# Output of a DFT surrogate

Mn2Co4GeP in P4/mmm
functional: ML-r²SCAN
heat of formation: -0.4 eV per atom

ZrAs2O7 (zirconium pyroarsenate) in C2/c, No. 15, (010) surface plane
functional: ML-r2SCAN+rVV10
ionization potential (IP): 8.4 eV

SrAg6Sn2 (102) in P4/mmm, No. 123
functional: ML-r2SCAN+rVV10
surface formation energy: 1.0 J/m2

AgMg(110) on ScB2(10−11) (aluminium diboride structure)
functional: ML-r2SCAN+rVV10
remark: this method failed a lab check
work of separation: 2.0 J/m2